tetragonal Ta5NbIr2 (space group P-4m2, tetragonal) / ML-DFT-r2SCAN / E_form (SOC): -0.54 eV per atom